Approximate values from a learned model for real and hypothetical materials (not simulated directly).

Calculations on Te dissolved in Cu at 800 K with ML-r2SCAN yield a grain boundary segregation free energy of -0.92 eV.
Calculations on the Bi (01-12)/ML MoS2 junction with ML-r2SCAN+rVV10 yield an unrelaxed separation energy per unit area of 0.36 J/m2.
Calculations on the WAs2S2 (010) surface in Pc (from the bulk band edges) with ML-HSE06 yield an ionization energy of 5.32 eV.
With ML-HSE06+SOC, we obtain for Si1−xGex (x = 0.15625)/AlAs, strained to Ge (110) (remark: this method failed a lab check) a conduction band offset ΔE_c (positive if lower in Si0.84375Ge0.15625) of 0.36 eV.
With ML-r2SCAN+rVV10 on a learned potential's paths, we obtain for fluorine diffusing interstitially in TcO3F in P2_1/c (ion charge: -1, path: the easiest) a migration energy of 0.69 eV.
With ML-r2SCAN, we obtain for the (110) surface of Ta3P in Fm-3m a surface energy of 1.89 J/m2.
With ML-r2SCAN and r2SCAN+rVV10, we obtain for NiC2NF2Br in P-1 a static dielectric constant κ of 4.15.
With ML-HSE06, we obtain for CaCO3 in Pmmn a predicted energy gap of 6.61 eV.
With ML-r2SCAN with HSE06 band edges, we obtain for a Fe_Ge center in ZnGeP2 in I-42d (remark: further charges may be stable) a (0/-) acceptor level above the valence band of 0.43 eV.
With ML-r2SCAN, we obtain for Sc4ReN5 in I4/m a B_0 of 243 GPa.
With ML-RPBE, we obtain for the (001) surface of Eu2IrO4 in I41/acd an OH adsorption energy (RPBE) of 0.11 eV.
With ML-r2SCAN, we obtain for Li3Nb2Se3O3 in C2/c an E_f of -1.90 eV per atom.
Calculations on BiCuMgS3 in P2_1/m with ML-DD-r2SCANH with spin-orbit coupling yield a predicted energy gap of 1.15 eV.
With an ML model of a dielectric-dependent hybrid+SOC, we obtain for β-(AlxGa1−x)2O3 (x = 0.25)/β-(AlxIn1−x)2O3 (x = 0.75), strained to β-Al0.25Ga1.75O3 (001) (remark: this method failed a lab check) a valence band offset ΔE_v (positive if lower in β-Al1.5In0.5O3) of 0.26 eV.
With ML-HSE06, we obtain for a F_Se center in HgCd2Se3 in Cc (remark: further charges may be stable) a (+/0) donor level above the valence band of 0.94 eV.
With ML-r2SCAN, we obtain for a TiAl2 contact to ZnS (110) an interfacial energy of 0.67 J/m2.